Machine-learning estimates (not first-principles results):

Crystal, Space group, Theory, Static dielectric constant ε_0
samarium yttrium oxide (Sm3YO6), No. 6, ML-r2SCANh, 18